* Cs2RbBO3 (Pmmn): ML-r²SCAN vibrational free energy (1000 K) -359 meV/atom
* Cu4SiO8 (I41/a): ML-r²SCAN vibrational free energy (1000 K) -161 meV/atom
* Ca2MnTiO6 (P2): ML-r²SCAN+U vibrational free energy (1000 K) -197 meV/atom
* GaCaPO (P63mc): ML-r²SCAN vibrational free energy (1000 K) -280 meV/atom
* W6PCl17 (C2): ML-r²SCAN+U+rVV10 vibrational free energy (1000 K) -377 meV/atom
* HgSn2GeSeS3 (Cm): ML-r²SCAN vibrational free energy (1000 K) -483 meV/atom
* Co3(BO3)2 (I41/amd): ML-r²SCAN vibrational free energy (1000 K) -148 meV/atom
* LiCrSi2O6 (P21/c): ML-r²SCAN+U vibrational free energy (1000 K) -122 meV/atom
* CsGdSe4 (P4/nbm): ML-r²SCAN+rVV10 vibrational free energy (1000 K) -495 meV/atom
* AlFeTaMg (P1): ML-r²SCAN vibrational free energy (1000 K) -309 meV/atom
* NbF3 (P-1): ML-r²SCAN+U+rVV10 vibrational free energy (1000 K) -266 meV/atom
* Cu5CrSi2O10 (P21212): ML-r²SCAN vibrational free energy (1000 K) -202 meV/atom